Estimated by a model fitted to DFT

TiO2 in I41/amd, Pd migration by the interstitial mechanism, anatase, charge +3 / ML-estimated HSE06 / kinetic barrier to long-range diffusion 1.24 eV